Neural-network predictions for materials that may not exist (not calculations).

formula  symmetry  theory  effective mass of electrons along the crystallographic c axis [m_0]
LaCoO2Cl  Cmcm  ML-r²SCAN  5